Estimates for ideal, clean interfaces

ML-predicted r2SCAN+rVV10 predicts that Pt2B(10-10) on top of LiF(100) (remark: this method failed a lab check: work of separation) has a work of separation of 0.52 J/m². ML-predicted r2SCAN+rVV10 predicts that VIr3(110) on top of cubic La(100) has a work of separation of 4.54 J/m². ML-predicted r2SCAN+rVV10 gives TiSi(110) on top of TaNi3(010) a work of separation of 4.42 J/m². ML-predicted r2SCAN+rVV10 predicts that Cu3Au(111) on TiAl-ended Ti3AlN(111) (antiperovskite structure) (remark: this method has passed no lab check, and failed one on pairs that react) has a work of separation of 3.56 J/m². ML-predicted r2SCAN+rVV10 predicts that TiN(001) on SrVO3(110) (cubic perovskite structure) (remark: this method has passed no lab check, and failed one on pairs that react) has a work of separation of 1.32 J/m². ML-predicted r2SCAN+rVV10 gives NbIr(110) on top of Ti3AlC2(0001) a work of separation of 4.99 J/m². ML-predicted r2SCAN+rVV10 predicts that LaCuO2(11-20) on top of Bi2O2Se(112) has a work of separation of 0.8 J/m². ML-predicted r2SCAN+rVV10 gives PdTe(10-10) on top of Nb3Se4(10-10) a work of separation of 1 J/m². ML-predicted r2SCAN+rVV10 predicts that C2/m TaTe2(20-1) on P4/nmm WO3(001) (remark: this method failed a lab check: work of separation) has a work of separation of 0.24 J/m². ML-predicted r2SCAN+rVV10 predicts that Pnma SrNbO3(101) on Fm-3m HoN(100) (remark: this method failed a lab check: work of separation) has a work of separation of 2.9 J/m². ML-predicted r2SCAN+rVV10 predicts that MoN(11-20) on top of V3Si(111) has a work of separation of 4.61 J/m². ML-predicted r2SCAN+rVV10 predicts that NbP(001) on top of Ni3Sn4(100) has a work of separation of 3.9 J/m². ML-predicted r2SCAN+rVV10 predicts that Tl(0001)/CaTiO3(001) (remark: this method failed a lab check: a work of adhesion's change between two substrates) has a work of separation of 0.45 J/m². ML-predicted r2SCAN+rVV10 predicts that Hf(0001) on top of TiGe2(010) has a work of separation of 3.43 J/m². ML-predicted r2SCAN+rVV10 predicts that Ru2Si(100) on top of HfMo2(110) has a work of separation of 5.77 J/m². ML-predicted r2SCAN+rVV10 predicts that Nb3Ge(100) on top of AlInP2(100) [zincblende (110)] (remark: this method failed a lab check: work of separation) has a work of separation of 2.52 J/m².